Surrogate-model predictions

* Im-3m Cr (100) on a Fd-3m ScNi2 (111) substrate: ML-r2SCAN+rVV10 interface separation energy 3.83 J m-2
* Pm-3m Ti3AlN (100) on a Fm-3m Ac (111) substrate: ML-r2SCAN+rVV10 interface separation energy 1.99 J m-2
* P63/mmc Na3Sb (10-10) on a R3m MoS2 (0001) substrate: ML-r2SCAN+rVV10 interface separation energy 0.35 J m-2
* R-3 CaSnO3 (0001) on a Fddd RuAl2 (111) substrate: ML-r2SCAN+rVV10 interface separation energy 1.31 J m-2